Estimates, from a fitted model

For each compound: ML-estimated band gap energy [eV]; ML-estimated atomic volume Ω [Å³ per atom]; ML-estimated thermal conductivity κ [W/(m K)]; ML-estimated formation enthalpy [eV/at.]
Sr3Ge(BiSe4)2, 0.93 28.0 0.44 -1.13
Ce9ZrW3O22, 1.85 14.36 1.9 -3.40
NdNaOTe, 2.69 23.2 2.3 -2.31
Sr2SmTaO6, 4.44 14.50 2.1 -3.45
CeS0.97Se0.03F, 2.06 18.70 2.3 -3.34
Ba7Te10, 1.19 39.3 0.8 -1.62
Tl0.35In0.8Sn0.65Se2, 1.18 27.4 0.53 -0.52
SrPrClO2 (Cmcm), 4.93 19.32 2.1 -3.36
K2Mg3Sn2S8, 2.75 25.5 1.4 -1.22
MnZr0.7Ti0.3B2O6, 2.84 10.12 5.3 -2.84
ErN5C3, 4.07 13.72 5.3 -0.39
Cs3Li9(PO4)4, 7.21 12.83 1.5 -2.65
La0.97In0.03CrSe3, 0.63 22.3 1.2 -1.46
Tm0.15Y3.85TiSe4O4, 0.28 18.98 1.7 -2.88
KDyO2, 5.75 16.14 5.1 -3.08
Rb1.6K0.4SeCl6, 2.63 28.0 0.65 -1.26